# Neural-network predictions (not simulated directly)

| formula | symmetry | case | theory | remark | result |
|---|---|---|---|---|---|
| Zn2Sn2AsP3 | No. 5 | Ge_{Zn} defect, in the growth that favours it most | ML-r2SCAN with HSE06 band edges | further charges may be stable | formation energy with Fermi level in mid gap 1.11 eV |
| CsVWO6 | No. 9 | - | ML-HSE | - | predicted band gap 3.83 eV |